1. PZT 50/50 (100) [perovskite (110)]/barium stannate (110) stack, lattice match 4: ML-r²SCAN+rVV10 with HSE06 band edges VBO (Pb2ZrTiO6 relative to BaSnO3) 1.01 eV
2. strontium metaniobate (101)/strontium oxide (100) stack: ML-r²SCAN+rVV10 with HSE06 band edges VBO (SrNb2O6 relative to SrO) -1.37 eV